# Surrogate-model predictions for real and hypothetical materials (not calculations)

Compound	Functional	Remark	εs
a-La0.42In0.32Ta0.26O1.76	ML-r²SCAN	a learned potential made the glass	21.1
a-Si0.57P0.25B0.18O2.04	ML-r²SCAN	a learned potential made the glass	4.00
a-Se0.54Ge0.37Sb0.09	ML-r²SCAN	a learned potential made the glass	19.1
amorphous Nb79Zr12La9 oxide	ML-r²SCAN	a learned potential made the glass	23.7
amorphous Ti68Ga32 oxide	ML-r²SCAN	a learned potential made the glass	22.9
a-Hf0.63N0.37 (density 2.686 g/cm³)	ML-r²SCAN	a learned potential made the glass	16.8
amorphous silicon zinc niobium oxynitride (Si0.79Zn0.15Nb0.06O0.752N0.752)	ML-r²SCAN	a learned potential made the glass	8.0
a-Te0.72Ta0.2Ga0.08	ML-r²SCAN	a learned potential made the glass	23.8
a-Si0.85Bi0.1B0.05O1.93	ML-r²SCAN	a learned potential made the glass	4.69
amorphous Co76Hf24 oxide	ML-r²SCAN	a learned potential made the glass	15.5
amorphous Y43Zr40Hf17 oxide	ML-r²SCAN	a learned potential made the glass	21.1
a-Ti0.6Al0.14Zr0.14Hf0.12O1.93	ML-r²SCAN	a learned potential made the glass	24.1